However they are worded, all statements below give machine-learned estimates of the named method's results, not calculations or measurements. Some random noise has been added.

Checked the ML-HSE06 pairing energy (neutral defects, positive if bound) for the sulfur-magnesium pair (S$_\text{i}$–Mg$_\text{Ca}$) in fluorite CaF$_2$ and got 2.3 eV.
This section concerns a boron-for-tin substitution paired with a tin vacancy in α-stannous oxide, whose complex binding energy for neutral pair from neutral constituents (isolated defects minus complex) in ML-HSE06 is about -0.2 eV.
The binding energy (positive means attraction) for neutral pair from neutral constituents obtained with ML-HSE06 for Na on N's site next to Se on O's site in Si2N2O (Cmc21) is about 0.65 eV.
The ML-HSE06 result for the binding energy E_b (neutral pair from neutral constituents, positive means attraction) of the scandium–boron complex (Sc_Hf–Bᵢ) in monoclinic hafnium dioxide (P2₁/c) is 5.5 eV.
With exchange and correlation described by ML-HSE06, the binding energy (positive if they attract) (between neutral defects) for In on W's site next to interstitial Na in 2H-WSe2 (P63/mmc) is 1.49 eV.
In the case of arsenic incorporated on the oxygen sublattice neighboring a titanium interstitial in ordered Hf₀.₅Zr₀.₅O₂ (#7, alloy in an ordered configuration), the Eb (isolated defects minus complex) for neutral defects from ML-HSE06 is about 3.76 eV.
Modelling an interstitial fluorine atom complexed with an interstitial hafnium atom in OZn with ML-HSE06, one finds that the binding energy E<sub>b</sub> for neutral defects (positive = bound) is about 4.4 eV.
For a complex of B replacing Zn and Y replacing Zn in zinc-blende ZnS, the ML-HSE06 binding energy (positive if they attract) (between neutral defects) is 0.6 eV.
Within the ML-HSE06 approximation, the association energy for neutral defects (energy cost of separating the pair) for the vacancy–arsenic complex (V_S–As_S) in molybdenite (MoS₂) (P6₃/mmc, No. 194) takes the value 1.5 eV.
Result for the Ni(Ti)–B(Ti) center in tetragonal TiSrO₃, ML-HSE06 level, pair binding energy for neutral pair from neutral constituents (isolated defects minus complex): 0.62 eV.
Property: binding energy E_b (neutral pair from neutral constituents, positive = bound); system: a defect pair of P replacing O and S replacing O in rutile germanium(IV) oxide; ML-HSE06 value: about 0.4 eV.
In the ML-HSE06 description of a lithium substitutional on gallium paired with fluorine in an interstitial position in beta-gallium oxide, the E_b (> 0 is attractive) for neutral defects is 1.7 eV.
For the binding energy (positive means attraction) for neutral defects for the Si_O-Hf_Al associate in alpha-aluminium oxide (R3̄c), the ML-HSE06 value is 3.7 eV.
